Estimates, from a fitted model

compound | ML-estimated band gap [electron volts]
AlSnSe3: 1.78
Sr3Co2Cu4MoO12: 1.63
Hf3Sc2Sb4S10N6: 1.61
Cs2TeS3: 2.40
AgHg0.25Cd0.75AsS3: 2.04
LiBr0.7I0.3: 6.38
In0.45Ga0.55As: 0.79
Cs2AgBiBr2.1I3.9: 2.04
CdCu3O4: 1.28
MnGeAs2: 0.85
Rb3Er(VO4)2: 3.61
CaZr(PO4)2: 5.87
RbGd(CO3)2: 5.83
In0.79Ga0.2As0.21P0.8: 1.44
BaCoSO0.5N0.5: 0.94
Ba2Nb2O7: 3.80
Cd0.09Hg0.91Se: 0.58
PrH5Si2O8: 6.83
SnP2Se3S3: 1.91
FeLa(SO3)3: 3.42
Cs4Hf3S14: 2.58
Tm0.94Mn1.06O3: 1.22
SrY2Se4: 2.38
K6Cu(TeO5)2: 2.46